Estimated by a model fitted to DFT

{"compound": "wurtzite AlN", "system": "S_N-Y_Al complex", "method": "estimated HSE06", "binding energy when E_F lies at the valence band's top [eV]": -0.2}
{"compound": "argutite (GeO2)", "system": "nearest-neighbor pair of Hf in place of one Ge atom and B in place of one Ge atom", "method": "ML-estimated HSE06", "binding energy (positive if they attract) (B_Ge(-1) + Hf_Ge(0) → B_Ge–Hf_Ge(-1)) [eV]": 0.3}
{"compound": "HfZrO4", "space_group": "Pc", "system": "P_Hf substitutional defect paired with Zn on the Zr sublattice at nearest-neighbour distance, an ordered alloy", "method": "ML-estimated HSE06", "binding energy (attraction positive) for P_Hf(+1) + Zn_Zr(+2) → P_Hf–Zn_Zr(+3) [eV]": 0.68}
{"compound": "InGaZnO4", "space_group": "P2/m", "system": "Ba on In's site next to a vacancy of Zn, an ordered alloy", "method": "surrogate HSE06", "binding energy in the neutral charge state [eV]": 1.82}
{"compound": "cubic BAs", "space_group": "F-43m", "system": "nearest-neighbor pair of a missing As atom and F substituting for As", "method": "ML-predicted HSE06", "neutral binding energy [eV]": 1.33}
{"compound": "4H-SiC", "system": "As on the C sublattice as a nearest neighbour of Pd at a site normally held by C", "method": "ML-HSE06", "energy gain upon As_C(+1) + Pd_C(-2) → As_C–Pd_C(-1) [eV]": 0.72}
{"compound": "BN", "space_group": "F-43m", "system": "Fe on B's site next to interstitial vanadium (V, which isn't a vacancy)", "method": "surrogate DFT-HSE06", "binding energy of the complex (isolated defects minus complex) for Fe(B)^0 + vanadium(i)^+ ⇌ (Fe(B)-vanadium(i))^+ [eV]": 2.27}
{"compound": "diamond (C)", "system": "sodium at an interstitial site adjacent to substitutional vanadium", "method": "estimated DFT-HSE06", "pairing energy (positive means attraction) for EF at midgap [eV]": 0.79}
{"compound": "2H-WSe2", "space_group": "P63/mmc", "system": "nearest-neighbor pair of Sb substituting for W and an O atom occupying a Se site", "method": "surrogate HSE06", "complex binding energy with E_F at the valence band's top [eV]": 0.22}
{"compound": "bixbyite Sc2O3", "system": "Sn_Sc-V_O complex", "method": "surrogate HSE06", "pair binding energy for a Fermi level at mid-gap [eV]": -0.45}
{"compound": "B1 MgO", "system": "Nb at a Mg site paired with Zr substituting for Mg", "method": "ML-HSE06", "binding energy at E_F = the conduction band's bottom [eV]": 1.01}
{"compound": "bixbyite In2O3", "system": "Mo substituting for In beside As at an In site", "method": "ML-predicted HSE06", "binding energy (positive if they attract) (As_In(+2) + Mo_In(+2) → As_In–Mo_In(+4)) [eV]": -0.92}